| Formula | Functional | Result |
|---|---|---|
| CuInSe₂(101) with a Bi₂O₂Se(101) overlayer | ML-r²SCAN+rVV10 with HSE06 band edges | valence offset (film less substrate) -0.43 eV |
| Rh(001) on TiO2-ended BaTiO3(001) (cubic perovskite structure) | ML-r²SCAN+rVV10 with HSE06 band edges | electron barrier 0.39 eV |